formula & symmetry & method & result \\
\hline
NaAgTiS3 & R-3m & ML-r2SCAN shifted to the HSE06 gap & birefringence at 589 nm 0.88 \\
tetragonal Co$_2$Be$_3$Si & P4mm & ML-r2SCAN & interband ε2 (3 eV) 12.3 \\
tetragonal CaTa & P4/nmm & ML-r2SCAN & interband ε2 (0.5 eV) 46 \\
monoclinic Ba$_2$IrO$_4$ & C2/c & ML-r2SCAN & sunlight absorbed by an opaque piece 80.7 % \\